The following values are all machine-learning estimates of the named functional's results, rather than calculations or measurements. Some random noise has been added.

The ML-predicted r2SCAN data give the interface segregation energy (referenced to the dopant inside the semiconductor, negative if the best interface site attracts it) for the Al_i defect at the junction of NbAl3 and Si(001) (remark: an idealized interface) as -1.4 eV.
Based on ML-predicted r2SCAN, the best-site segregation energy for the LaB6/Si(111) heterointerface hosting one Ru atom in an interstitial position (remark: an idealized interface) is estimated at -1.6 eV.
The table lists the ML-predicted r2SCAN interfacial segregation energy (energy at the preferred interface site, taking the semiconductor interior as zero) for Sb on a host lattice site at the interface that Si(110) forms with Ti3Cu4 (relaxed from COD 1525233) (remark: an idealized interface) as -1.5 eV.
For a single Ru interstitial where RhSi (FeSi type) meets Si(110) (remark: an idealized interface), we find the ML-predicted r2SCAN best-site segregation energy (interface minus semiconductor interior) to be about -1.92 eV.
Using ML-predicted r2SCAN, we find that the bulk-to-interface transfer energy (dopant energy at the best interface site minus that in the semiconductor) for one Sn atom in place of a host Si atom at an interface site in the alpha-FeSi2/Si(001) stack (remark: an idealized interface) is -1.3 eV.
At the ML-predicted r2SCAN level, the interfacial dopant segregation energy for Y2Au (relaxed from COD 2018284) on SiGe(001) with interstitial Sc at the interface (remark: an idealized interface) is about -1.7 eV.
For a system consisting of substitutional P on the Si site at the interface of Si(110) with an overlayer of ScAg (remark: an idealized interface), the ML-predicted r2SCAN segregation energy (final minus initial energy as the dopant leaves the semiconductor interior for the best interface site) is about -1.4 eV.
With exchange and correlation described by ML-predicted r2SCAN, the interfacial segregation energy for interstitial vanadium at the buried interface of Ir-covered Si(110) (remark: an idealized interface) is about -1.9 eV.
The ML-predicted r2SCAN functional places the interfacial segregation energy for the Sr/Si(111) interface with substitutional Mg (remark: an idealized interface) at about -3.9 eV.
ML-predicted r2SCAN | the VGe2/Si(111) heterointerface hosting Sn on the Si sublattice (remark: an idealized interface) | dopant segregation energy (best interface site relative to the semiconductor interior, negative if the interface is preferred) | about -0.5 eV
